Properties predicted by machine learning (not first-principles results)

[ML-r2SCAN] amorphous In24.9Sn6.8W4.3O64 (remark: a learned potential made the glass): static dielectric constant = 16.6
[ML-r2SCAN+U] YCoW2O8 [P2]: hole effective mass m_p* = 9.6 mₑ
[ML-r2SCAN+rVV10 with HSE06 band edges] rocksaline MgMoN2 (10-10)/tetragonal HfO2 (001) stack: valence band step from HfO2 to MgMoN2 = 5.20 eV
[an ML model of a dielectric-dependent hybrid with spin–orbit coupling] β-In0.5Ga1.5O3/β-Al0.75In0.5Ga0.75O3 heterojunction (substrate: β-Ga2O3(−201)) (remark: this method failed a lab check): conduction band step from β-In0.5Ga1.5O3 to β-Al0.75In0.5Ga0.75O3 = 0.36 eV
[ML-HSE06] BaSn4S9 [No. 150]: predicted band gap E_g = 2.60 eV
[ML-r2SCAN] Hf2Ni3Si4(101) surface [No. 64]: workfunction = 4.48 eV
[ML-HSE06+D3] As2P3Ru3Se3S3 [No. 65]: predicted band gap E_g = 0.15 eV
[ML-r2SCAN+U] Na2MnSc2(PO4)3 [No. 15]: electron effective mass = 13.7 mₑ
[an ML model of a dielectric-dependent hybrid with spin–orbit coupling] SrZrO3/NaSbO3 heterojunction (substrate: KNbO3(001)) (remark: this method failed a lab check): conduction band step from SrZrO3 to NaSbO3 = -3.27 eV
[ML-r2SCAN+rVV10] amorphous Al37.7Ca11.9O14.1N36.3 (remark: a learned potential made the glass): Young's modulus E = 164 GPa
[ML-r2SCAN] Sr3Ta3Bi3S10O5(010) surface [No. 53]: ionization energy = 5.79 eV
[ML-r2SCAN] Sr4Np2O9 [P-3m1]: shear modulus G = 44.0 GPa
[ML-r2SCAN+rVV10] RbGdSi(CN2)4 [I-4]: hole effective mass m_p* = 4.0 mₑ
[ML-r2SCAN] Mn3Co [No. 25]: ħω_p = 3.00 eV
[ML-r2SCAN] Cd8Zn8OSe7S8 [No. 1]: shear modulus G = 22.4 GPa
[ML-r2SCAN+rVV10] antiperovskite Na3OCl (100)/tetragonal ThOS (001) junction (remark: this method failed a lab check): interface separation energy = 1.13 J m⁻²
[ML-r2SCAN+rVV10 with HSE06 band edges] Ta (110)–HfSe2 monolayer interface (remark: this method failed a lab check): n-type Schottky barrier = 0.30 eV
[an ML model of a dielectric-dependent hybrid with spin–orbit coupling] La0.5Y0.5InO3/SrSnO3 heterojunction (substrate: LaAl0.25Sc0.75O3(001)) (remark: this method failed a lab check): conduction band step from La0.5Y0.5InO3 to SrSnO3 = -1.24 eV
[ML-r2SCAN+rVV10] 2L-CaTeSe3 (remark: this method failed a lab check): separation work = 0.298 J m⁻²
[ML-r2SCAN+rVV10] AgInTeS [No. 9]: bulk modulus K = 51.2 GPa
[ML-r2SCAN+rVV10] amorphous Si49B29P12Ti10 oxide (remark: a learned potential made the glass): formation energy = -2.79 eV atom⁻¹
[ML-HSE06] La3AsO4Se2F2 [Pnma]: predicted band gap E_g = 3.09 eV
[ML-r2SCAN] RbNa3Ag12Si4O16 [I4/m]: formation energy = -1.41 eV atom⁻¹
[ML-r2SCAN] YRu2GeP [I4mm], (101) surface: workfunction = 4.50 eV